{"formula": "CuBe2CrS4", "sg": "I-42m", "xc": "ML-r2SCAN+rVV10 shifted to the HSE06 gap", "energy at which direct absorption first reaches 1 per micrometre [eV]": 1.90}
{"formula": "sodium peroxide", "sg": "#14", "xc": "ML-r2SCAN shifted to the HSE06 gap", "energy at which direct absorption first reaches 1 per micrometre [eV]": 4.63}
{"formula": "Si6H7O3F", "sg": "#1", "xc": "ML-r2SCAN+rVV10 shifted to the HSE06 gap", "energy at which direct absorption first reaches 1 per micrometre [eV]": 4.18}
{"formula": "C14H15Sn3OS", "sg": "#4", "xc": "ML-r2SCAN+rVV10 shifted to the HSE06 gap", "energy at which direct absorption first reaches 1 per micrometre [eV]": 2.94}
{"formula": "CeSnO3", "sg": "R-3", "xc": "ML-r2SCAN+rVV10 shifted to the HSE06 gap", "energy at which direct absorption first reaches 1 per micrometre [eV]": 2.18}
{"formula": "BeAl2Tl2Hg3Te8", "sg": "P-1", "xc": "ML-r2SCAN+rVV10 shifted to the HSE06 gap", "energy at which direct absorption first reaches 1 per micrometre [eV]": 1.80}
{"formula": "Rb5H3Cl2", "sg": "#12", "xc": "ML-r2SCAN+rVV10 shifted to the HSE06 gap", "energy at which direct absorption first reaches 1 per micrometre [eV]": 4.48}
{"formula": "Cs4CoBiF12", "sg": "#139", "xc": "ML-r2SCAN shifted to the HSE06 gap", "energy at which direct absorption first reaches 1 per micrometre [eV]": 3.18}
{"formula": "Ba3Gd2O6", "sg": "#139", "xc": "ML-r2SCAN shifted to the HSE06 gap", "energy at which direct absorption first reaches 1 per micrometre [eV]": 4.31}
{"formula": "LiCdBiF6", "sg": "P42nm", "xc": "ML-r2SCAN shifted to the HSE06 gap", "energy at which direct absorption first reaches 1 per micrometre [eV]": 6.15}
{"formula": "Ba2AcCu2GaO7", "sg": "#46", "xc": "ML-r2SCAN shifted to the HSE06 gap", "energy at which direct absorption first reaches 1 per micrometre [eV]": 3.12}
{"formula": "KAlBi4", "sg": "Pnma", "xc": "ML-r2SCAN+rVV10 shifted to the HSE06 gap", "energy at which direct absorption first reaches 1 per micrometre [eV]": 0.77}
{"formula": "Sr2Be4SnSe2S5", "sg": "#57", "xc": "ML-r2SCAN shifted to the HSE06 gap", "energy at which direct absorption first reaches 1 per micrometre [eV]": 3.24}
{"formula": "Tl2TeI2Br4", "sg": "#139", "xc": "ML-r2SCAN+rVV10 shifted to the HSE06 gap", "energy at which direct absorption first reaches 1 per micrometre [eV]": 2.59}
{"formula": "La7Nb3W4S30", "sg": "#2", "xc": "ML-r2SCAN shifted to the HSE06 gap", "energy at which direct absorption first reaches 1 per micrometre [eV]": 1.83}
{"formula": "LiTi2Cl6", "sg": "#12", "xc": "ML-r2SCAN+U+rVV10 shifted to the HSE06 gap", "energy at which direct absorption first reaches 1 per micrometre [eV]": 1.13}
{"formula": "RbGaO2", "sg": "#15", "xc": "ML-r2SCAN+rVV10 shifted to the HSE06 gap", "energy at which direct absorption first reaches 1 per micrometre [eV]": 4.92}
{"formula": "Dy2NiPtO6", "sg": "#14", "xc": "ML-r2SCAN+U shifted to the HSE06 gap", "energy at which direct absorption first reaches 1 per micrometre [eV]": 3.77}
{"formula": "C8H8Ag2N6O11Zn", "sg": "#2", "xc": "ML-r2SCAN+rVV10 shifted to the HSE06 gap", "energy at which direct absorption first reaches 1 per micrometre [eV]": 4.11}
{"formula": "K3HTe2O8", "sg": "#12", "xc": "ML-r2SCAN shifted to the HSE06 gap", "energy at which direct absorption first reaches 1 per micrometre [eV]": 4.69}
{"formula": "BaNi2Co8O15", "sg": "Cmc21", "xc": "ML-r2SCAN+U shifted to the HSE06 gap", "energy at which direct absorption first reaches 1 per micrometre [eV]": 3.11}
{"formula": "GdYSn2O7", "sg": "#143", "xc": "ML-r2SCAN shifted to the HSE06 gap", "energy at which direct absorption first reaches 1 per micrometre [eV]": 4.78}
{"formula": "KBHF6", "sg": "P1", "xc": "ML-r2SCAN shifted to the HSE06 gap", "energy at which direct absorption first reaches 1 per micrometre [eV]": 5.77}
{"formula": "K3In(PO4)2", "sg": "#12", "xc": "ML-r2SCAN shifted to the HSE06 gap", "energy at which direct absorption first reaches 1 per micrometre [eV]": 6.32}
{"formula": "Pb2SiO4", "sg": "Pnma", "xc": "ML-r2SCAN shifted to the HSE06 gap", "energy at which direct absorption first reaches 1 per micrometre [eV]": 4.16}
{"formula": "C6H8IN3O2", "sg": "#2", "xc": "ML-r2SCAN+rVV10 shifted to the HSE06 gap", "energy at which direct absorption first reaches 1 per micrometre [eV]": 3.45}
{"formula": "K3MgCd2F9", "sg": "#164", "xc": "ML-r2SCAN shifted to the HSE06 gap", "energy at which direct absorption first reaches 1 per micrometre [eV]": 7.17}
{"formula": "Na2ZnFe3NiF15", "sg": "#2", "xc": "ML-r2SCAN+U shifted to the HSE06 gap", "energy at which direct absorption first reaches 1 per micrometre [eV]": 4.39}
{"formula": "C14H28MnN6O4S2", "sg": "P-1", "xc": "ML-r2SCAN+rVV10 shifted to the HSE06 gap", "energy at which direct absorption first reaches 1 per micrometre [eV]": 4.56}
{"formula": "Te2H5N4O3PZn", "sg": "#15", "xc": "ML-r2SCAN+rVV10 shifted to the HSE06 gap", "energy at which direct absorption first reaches 1 per micrometre [eV]": 3.68}
{"formula": "GaOCl", "sg": "P1", "xc": "ML-r2SCAN shifted to the HSE06 gap", "energy at which direct absorption first reaches 1 per micrometre [eV]": 4.96}
{"formula": "Ag2InBSe4", "sg": "#82", "xc": "ML-r2SCAN+rVV10 shifted to the HSE06 gap", "energy at which direct absorption first reaches 1 per micrometre [eV]": 1.72}